Surrogate-model predictions

An iron–vacancy defect pair (Fe_Al–V_Al) in wurtzite aluminum nitride was studied in ML-predicted HSE06, where its complex binding energy for neutral pair from neutral constituents (positive means attraction) equals 0.27 eV.